Estimates, from a fitted model

# ML-estimated volume per atom [Å³]; ML-estimated room-temperature thermal conductivity [W/(m K)]; ML-estimated bulk modulus [GPa]; ML-estimated melting point [kelvin]
AlAg2Ge 17.19, 39.5, 90, 845
Tl2ZnC4O4 16.31, 1.79, 35, 891
NaBTe2O8 12.69, 3.68, 60, 1057
Cs3In2Br9 36.1, 0.444, 12, 809
ScAlIr 16.90, 18.9, 150, 1916
La3CsSb3 37.3, 0.71, 35, 1708
triclinic CaC4F6 (space group P-1) 13.29, 1.95, 19, 557
MnSeH12As3N3O6 11.00, 1.19, 25, 598